| Compound | Symmetry | System | Functional | Remark | Result |
|---|---|---|---|---|---|
| tetragonal CdBeGe₂P₄ | I4̄, tetragonal | Rh interstitial | an ML model of the study of a defect (r2SCAN, against HSE06's band edges) | further charges may be stable | E_form (mid-gap Fermi level, growth conditions favoring the defect) 2.82 eV |
| GaAsSb (Sb content 43.75%)–In₀.₃₇₅Al₀.₆₂₅As₀.₁₂₅P₀.₈₇₅ heterointerface (substrate: GaAs(110)) | - | - | ML-HSE06 + spin-orbit coupling | this method failed a lab check | CBO (second layer − the first layer) 0.02 eV |
| monoclinic Si₃Ag₃Sn(100) surface | C2/m, monoclinic | - | ML-DFT-r2SCAN | - | workfunction 4.47 eV |
| hexagonal Al₅C₃N | P6₃/mmc, hexagonal | S replacing C | ML-r2SCAN with HSE06 band edges | further charges may be stable | trap level Et − Ev (+/0) 2.23 eV |
| amorphous Al73La27 oxynitride with 34% N | - | - | ML-DFT-r2SCAN | a learned potential made the glass | static relative permittivity εr 14.6 |
| orthorhombic CaI₂(100) surface | Pbcn, orthorhombic | - | ML-DFT-r2SCAN | - | surface energy σ 0.19 J m-2 |
| MgSe | Fm-3m | interstitial H, in the growth that favours it most | ML-r2SCAN+rVV10 with HSE06 band edges | further charges may be stable | midgap formation energy 2.16 eV |
| Pd(100) contact to ML Bi₂Se₃ | - | - | ML-r2SCAN+rVV10 with HSE06 band edges | this method failed a lab check | n-type Schottky barrier -0.47 eV |
| a-B₀.₅₇Al₀.₂₆P₀.₁₇O₁.₆₇ | - | - | ML-DFT-r2SCAN | a learned potential made the glass | static relative permittivity εr 4.21 |
| triclinic Cr₂Cu₅O₁₀(001) surface | P1̄, triclinic | - | ML-DFT-r2SCAN | - | workfunction 6.04 eV |
| film of ZnSe(110) (F4̄3m) on HoRh(110) (Pm3̄m) | - | - | ML-r2SCAN+rVV10 | this method failed a lab check | interfacial work of separation 1.84 J m-2 |
| orthorhombic SnCdCu₂Se₂S₂ | Fmm2, orthorhombic | Sb replacing Sn | ML-r2SCAN with HSE06 band edges | further charges may be stable | trap level Et − Ev (+/0) 0.66 eV |
| orthorhombic NiCaBa | Cmcm, orthorhombic | - | ML-DFT-r2SCAN | - | bulk modulus B 15.9 GPa |
| cubic Pt₄PdY | F4̄3m, cubic | - | ML-DFT-r2SCAN | - | bulk modulus B 201 GPa |
| AuSn/O-terminated diamond(110) | - | - | ML-r2SCAN with HSE06 band edges | this method failed a lab check | n-type Schottky barrier 3.52 eV |
| orthorhombic C₅H₈F₄O₂ | Pca2₁, orthorhombic | - | ML-r2SCAN+rVV10 | - | ΔEf -0.83 eV/atom |